Estimated by a model fitted to DFT

Task: estimate the surrogate r2SCAN+rVV10 result for TaAs(001) [I4_1md]/Cr5B3(112) [I4/mcm].
Answer: ideal work of separation (W_sep) 5.1 J/m2

Q: What does surrogate r2SCAN+rVV10 give for Pb2ZrTiO6(100) [I4mm] [perovskite (110)]/ZnSe(110) [F-43m]?
A: The ideal work of separation (W_sep) is 0.8 J/m2.

Q: What does surrogate r2SCAN+rVV10 give for Pm-3m TbHg(110) on Fm-3m NaCl(100) (remark: this method failed a lab check: work of separation)?
A: The ideal work of separation (W_sep) is 0.4 J/m2.

Q: What does surrogate r2SCAN+rVV10 give for RuO2(110) [P4_2/mnm]/TaRu(110) [P4/mmm]?
A: The ideal work of separation (W_sep) is 4.4 J/m2.

Q: What does surrogate r2SCAN+rVV10 give for Li(110) [Im-3m]/Cu6Sn5(001) [C2/c]?
A: The ideal work of separation (W_sep) is 2 J/m2.

Q: What does surrogate r2SCAN+rVV10 give for Li(100) [Im-3m]/Pt(100) [Fm-3m]?
A: The ideal work of separation (W_sep) is 4 J/m2.

Q: What does surrogate r2SCAN+rVV10 give for ErAs(100) [Fm-3m]/ZnP2(001) [P4_32_12] (remark: this method failed a lab check: work of separation)?
A: The ideal work of separation (W_sep) is 0.7 J/m2.

Task: estimate the surrogate r2SCAN+rVV10 result for C2/c NdB3O6(10-1) on Pnma CsPbBr3(010).
Answer: ideal work of separation (W_sep) 0.5 J/m2

Task: estimate the surrogate r2SCAN+rVV10 result for CoAl(111) [Pm-3m]/Co2AlSi2(01-11) [P-3m1].
Answer: ideal work of separation (W_sep) 4.1 J/m2

Task: estimate the surrogate r2SCAN+rVV10 result for MoP(10-10) [P-6m2]/Bi(0001) [R-3m].
Answer: ideal work of separation (W_sep) 0.8 J/m2

Task: estimate the surrogate r2SCAN+rVV10 result for Cu(111) [Fm-3m]/PrCuS2(001) [P2_1/c] (remark: this method failed a lab check: work of separation).
Answer: ideal work of separation (W_sep) 1.3 J/m2

Q: What does surrogate r2SCAN+rVV10 give for LaRh2(111) [Fd-3m]/BaMg2Sb2(0001) [P-3m1] (remark: this method failed a lab check: work of separation)?
A: The ideal work of separation (W_sep) is 2 J/m2.

Q: What does surrogate r2SCAN+rVV10 give for P4/mmm CoPt(100) on Pnma GeSe(001) (remark: this method failed a lab check: work of separation)?
A: The ideal work of separation (W_sep) is 2.5 J/m2.

Q: What does surrogate r2SCAN+rVV10 give for I4/mcm Ir3Si(001) on Fd-3m Bi2Ir2O7(100)?
A: The ideal work of separation (W_sep) is 2.3 J/m2.

Q: What does surrogate r2SCAN+rVV10 give for Ta2Si(211) [I4/mcm]/CrB(111) [Cmcm]?
A: The ideal work of separation (W_sep) is 4.8 J/m2.

Q: What does surrogate r2SCAN+rVV10 give for Na3AgO2(001) [Ibam]/Ca4Bi2O(001) [I4/mmm]?
A: The ideal work of separation (W_sep) is 0.5 J/m2.